Properties predicted by machine learning (not simulated directly):

crystal; theory; remark; Young's modulus of elasticity [GPa]
glassy Al0.85La0.11Ti0.04O1.52; ML-r2SCAN+rVV10; a learned potential made the glass; 138